Neural-network predictions for real and hypothetical materials (not simulated directly)

With ML-r²SCAN, we obtain for ordered FrBa0.5Sr0.5LaO3 in Fd-3m a compression modulus of 76 GPa.

Calculations on lanthanum aluminum iridium oxide (La2AlIrO6) in P21/c with ML-r²SCAN yield a compression modulus of 197 GPa.

Calculations on dysprosium titanium antimonide (Dy3Ti3Sb10) in P4/nmm with ML-r²SCAN yield a compression modulus of 76 GPa.

With ML-r²SCAN, we obtain for IrZn5 in Cmmm a compression modulus of 137 GPa.